Machine-learning estimates, not calculations

formula, method, remark, interfacial work of separation [J/m²]
LuMg(100)/TlAlF4(001) junction, estimated r2SCAN+rVV10, this method failed a lab check: work of separation, 0.97
NiSi2(111)/bcc W(111) junction, estimated r2SCAN+rVV10, -, 4.2
Ti2GaC(0001)/CdO(100) junction, estimated r2SCAN+rVV10, this method failed a lab check: work of separation, 5.2
P63mc ZnO(11-20) on R-3m Ba3V2O8(01-15), estimated r2SCAN+rVV10, -, 0.86